Ca21Yb3CeAs3S21 (Pmn21) / ML-r²SCAN+rVV10 / average volume per atom 23 Å³/atom
LaAs5Ag6 (Cmmm, no. 65) / ML-r2SCAN meta-GGA / ρλ 22 ×10⁻¹⁶ Ω m²
Hf6TiZr5 (Cmmm) / ML-r2SCAN meta-GGA / interband ε2 at 0.5 eV 86
Cu4MgO3 (P2/c) / ML-r²SCAN+U and HSE06 / total infrared intensity 2825 km/mol
La5Ru2Cu (I4/mcm, no. 140) / ML-r2SCAN meta-GGA / interband ε2 at 5 eV 6.1
LaZrGa3 (Cmcm, no. 63) / ML-r2SCAN meta-GGA / constant-volume specific heat capacity at 298 K 0.27 J/g·K
Y2Ir9N6 (P6/mmm, no. 191) / ML-r2SCAN meta-GGA / shear-wave speed cs 2.7 km s⁻¹
RbNpBr6 (C2/c, no. 15) / ML-HSE06 hybrid DFT / predicted minimum direct band gap 1.8 eV